Predictions of a model fitted to DFT for materials that may not exist (not simulated directly):

1. ML molybdenum disulfide/cadmium(101̄0) interface: ML-r2SCAN+rVV10 unrelaxed work of adhesion 0.44 J/m^2
2. Ta₈Al₂Fe₁₄Si₇P [Cmmm, No. 65]: ML-OFR2 predicted band gap 0.00 eV
3. intermetallic Li₂Mo₂Nb₁₅ (0001) surface [R3̄m, No. 166]: ML-r2SCAN meta-GGA surface energy σ 1.63 J/m^2
4. amorphous Ge19As6Se30S45: ML-r2SCAN+rVV10 (remark: a learned potential made the glass) energy of formation ΔE_f -0.14 eV/atom
5. Mg4SnN4 [R-3c]: ML-r2SCAN, quasi-harmonic to first order mean linear thermal expansion coefficient at 300 K from r2SCAN 8.8 ×10⁻⁶ K⁻¹
6. amorphous Si–C–N (30 at.% Si, 53 at.% C and 17 at.% N, ρ = 2.565 g/cm³): ML-r2SCAN+rVV10 (remark: a learned potential made the glass) energy of formation ΔE_f 0.09 eV/atom
7. In₀.₁₈₇₅Al₀.₃₁₂₅Ga₀.₅As/GaAsP (43.75% P) heterojunction, pseudomorphic on GaAs(001): ML-HSE06 + SOC (remark: this method failed a lab check) barrier height for holes going from In₀.₁₈₇₅Al₀.₃₁₂₅Ga₀.₅As to GaAs₀.₅₆₂₅P₀.₄₃₇₅ 0.03 eV
8. amorphous Al₀.₆₄La₀.₁₃Zr₀.₁₃Ti₀.₁O₁.₆₁₅: ML-r2SCAN+rVV10 (remark: a learned potential made the glass) mass density 4.13 g/cm3
9. intermetallic FeNi₂ [Immm, No. 71], neutral vacancy on the Ni sublattice, Ni-rich chemical potentials: ML-r2SCAN meta-GGA energy of formation 1.77 eV
10. lithium lanthanum sulfide (LiLaS₂) [C2/m, No. 12]: ML-DD-r2SCANH with spin-orbit coupling predicted band gap 3.36 eV
11. cesium silver arsenide (CsAgAs₃) [C2/m, No. 12]: ML-r2SCAN+rVV10 average electron effective mass 0.48 m_0
12. strontium tin antimonide (SrSnSb₂) [P2₁/m, No. 11]: ML-r2SCAN+rVV10 predicted band gap 0.00 eV
13. Fm-3m ScS(100) on Cmc21 Si2N2O(110): ML-r2SCAN+rVV10 (remark: this method failed a lab check) ideal work of separation 1.56 J/m^2
14. amorphous Si56Ta36S8 oxide: ML-HSE06 hybrid DFT (remark: a learned potential made the glass) predicted energy gap including band tails 5.11 eV
15. Ca(OH)₂ in bilayer form: ML-r2SCAN+rVV10 (remark: this method failed a lab check) W_sep 0.461 J/m^2
16. lutetium aluminum telluride (LuAl₃Te₆) [P3̄1c, No. 163], (0001) face: ML-r2SCAN+rVV10 surface energy σ 0.11 J/m^2
17. lanthanum yttrium oxide/PbZr₀.₇₅Sn₀.₂₅O₃ heterojunction, pseudomorphic on PbZrO₃(001): an ML model of a dielectric-dependent hybrid + SOC (remark: this method failed a lab check) barrier height for holes going from LaYO₃ to PbZr₀.₇₅Sn₀.₂₅O₃ -0.68 eV
18. CsLiGd2S4 [Cmcm]: ML-r2SCAN+rVV10 average electron effective mass 0.65 m_0
19. Sc2CrIr9 [P4/mmm]: ML-r2SCAN meta-GGA plasma energy ħω_p 4.59 eV
20. Li2CoO2 [Immm]: ML-r2SCAN+U hole effective mass 4.9 m_0
21. KRa3Ta4O12 [Im-3m]: ML-r2SCAN meta-GGA modulus of rigidity 114 GPa
22. Ag7HgZrNb7O24 [R3], Ni on Ag's site: ML-r2SCAN with HSE06 band edges (remark: further charges may be stable) ε(0/-1) − E_v 2.82 eV
23. ML tin disulfide/nickel ditelluride interface: ML-r2SCAN+rVV10 unrelaxed work of adhesion 0.28 J/m^2
24. Sn₂GeAs₄ [P4̄2₁m, No. 113]: ML-r2SCAN+rVV10 modulus of rigidity 27.5 GPa
25. FeRu on an a-Al₂O₃ substrate: ML-r2SCAN meta-GGA (remark: a learned potential made the glass; this method failed a lab check) effective workfunction Φ_eff 4.48 eV
26. aluminum antimonide/In₀.₆₂₅Ga₀.₃₇₅As₀.₁₂₅P₀.₈₇₅ heterojunction, pseudomorphic on InP(001): ML-HSE06 + SOC (remark: this method failed a lab check) barrier height for electrons going from AlSb to In₀.₆₂₅Ga₀.₃₇₅As₀.₁₂₅P₀.₈₇₅ -0.52 eV
27. film of sodium(111) (Im3̄m) on zirconium silicate (110) (I4₁/amd): ML-r2SCAN+rVV10 (remark: this method failed a lab check) ideal work of separation 0.64 J/m^2
28. intermetallic Sc₃ZnAl₂ [P4/mmm, No. 123]: ML-r2SCAN meta-GGA formation enthalpy -0.45 eV/atom
29. rubidium lithium fluoride (RbLiF₂) [C2/c, No. 15], (110) face, from the bulk band edges: ML-r2SCAN meta-GGA ionisation energy 7.06 eV
30. amorphous La70Sc13Si10Y7 oxide: ML-r2SCAN meta-GGA (remark: a learned potential made the glass) per-atom formation energy -3.47 eV/atom
31. zirconium hafnium selenide (Zr₈HfSe₇) [Cmmm, No. 65], (401) face: ML-r2SCAN meta-GGA E_vac − E_F 3.36 eV
32. intermetallic In₂Zn₇Al (112) surface [P4mm, No. 99]: ML-RPBE nitrogen adsorption energy calculated with the RPBE functional 0.18 eV